Surrogate-model predictions

With ML-r2SCAN+rVV10, we obtain for a tetragonal Ti<sub>4</sub>O<sub>5</sub> (001)/tetragonal TaRu (101) junction a work of separation per unit area of 3.1 J/m^2.
Calculations on a cubic Ca (110)/D03-ordered Fe<sub>3</sub>Al (100) junction with ML-r2SCAN+rVV10 yield a work of separation per unit area of 2.09 J/m^2.
Calculations on a cubic V<sub>3</sub>Ge (100)/trigonal SiO<sub>2</sub> (01-11) junction with ML-r2SCAN+rVV10 (remark: this method failed a lab check: work of separation) yield a work of separation per unit area of 2.14 J/m^2.
Calculations on a cubic CeO<sub>2</sub> (111)/orthorhombic GeSe (100) junction with ML-r2SCAN+rVV10 yield a work of separation per unit area of 0.61 J/m^2.
Calculations on a TaN (10-10) [P-6m2]/cubic HoTl (100) junction with ML-r2SCAN+rVV10 yield a work of separation per unit area of 3.03 J/m^2.
With ML-r2SCAN+rVV10, we obtain for a tetragonal Zr<sub>5</sub>Te<sub>4</sub> (110)/cubic TiW (110) [bcc (110)] junction a work of separation per unit area of 2.18 J/m^2.
Calculations on a trigonal Co<sub>2</sub>AlSi<sub>2</sub> (0001)/hexagonal TaS<sub>2</sub> (0001) junction with ML-r2SCAN+rVV10 yield a work of separation per unit area of 1.04 J/m^2.
Calculations on an orthorhombic CsS (101)/M'-type GdTaO<sub>4</sub> (001) junction with ML-r2SCAN+rVV10 yield a work of separation per unit area of 0.31 J/m^2.
With ML-r2SCAN+rVV10, we obtain for a cubic SrTl (110)/rhombohedral Pd<sub>20</sub>Te<sub>7</sub> (01-12) junction a work of separation per unit area of 2.15 J/m^2.
With ML-r2SCAN+rVV10, we obtain for a tetragonal TiAl<sub>3</sub> (112)/cubic CoSi<sub>2</sub> (110) junction a work of separation per unit area of 3.32 J/m^2.
With ML-r2SCAN+rVV10, we obtain for a film of Ag (111) on YF<sub>3</sub> (010) (remark: this method failed a lab check: a work of adhesion's change between two substrates) an interface separation energy of 0.39 J/m^2.
Calculations on a body-centered cubic Nb (100)/tetragonal Ba<sub>4</sub>Sb<sub>2</sub>O (101) junction with ML-r2SCAN+rVV10 (remark: this method failed a lab check: work of separation) yield a work of separation per unit area of 1.32 J/m^2.
Calculations on a TiSi<sub>2</sub> (021) [Cmcm]/β-Co (100) junction with ML-r2SCAN+rVV10 yield a work of separation per unit area of 4.24 J/m^2.
Calculations on a cubic LaMg<sub>2</sub> (100)/monoclinic Cu<sub>2</sub>SiS<sub>3</sub> (010) junction with ML-r2SCAN+rVV10 (remark: this method failed a lab check: work of separation) yield a work of separation per unit area of 1.9 J/m^2.
With ML-r2SCAN+rVV10, we obtain for C2/c Ba2ZnO3(010) on P63mc InN(11-20) a work of separation per unit area of 1.32 J/m^2.
With ML-r2SCAN+rVV10, we obtain for a rhombohedral Bi (0001)/B1 ErAs (100) junction a work of separation per unit area of 0.52 J/m^2.
Calculations on a cubic TbHg (100)/tetragonal Zr<sub>3</sub>Te (100) junction with ML-r2SCAN+rVV10 yield a work of separation per unit area of 2.54 J/m^2.
With ML-r2SCAN+rVV10, we obtain for an orthorhombic CaSnO<sub>3</sub> (100)/hexagonal GaN (11-20) junction a work of separation per unit area of 1.73 J/m^2.
Calculations on a film of NiAl (110) on rutile-structured GeO<sub>2</sub> (101) with ML-r2SCAN+rVV10 (remark: this method failed a lab check: a work of adhesion's change between two substrates) yield an interface separation energy of 2.22 J/m^2.
Calculations on a film of Cr (110) on BiOCl (001) with ML-r2SCAN+rVV10 (remark: this method failed a lab check: a work of adhesion's change between two substrates) yield an interface separation energy of 1.22 J/m^2.
Calculations on a H-phase Ti<sub>2</sub>AlN (0001)/tetragonal Ti<sub>3</sub>Ge (101) junction with ML-r2SCAN+rVV10 yield a work of separation per unit area of 4.06 J/m^2.
Calculations on P-62m TaN(10-10) on R-3m MgCN2(11-20) with ML-r2SCAN+rVV10 (remark: this method failed a lab check: work of separation) yield a work of separation per unit area of 2.47 J/m^2.
With ML-r2SCAN+rVV10, we obtain for a tetragonal Cr<sub>5</sub>B<sub>3</sub> (101)/cubic ZrMo<sub>2</sub> (110) junction a work of separation per unit area of 5.3 J/m^2.
Calculations on a CrSi2-type NbGe<sub>2</sub> (0001)/hexagonal C (0001) junction with ML-r2SCAN+rVV10 yield a work of separation per unit area of 0.54 J/m^2.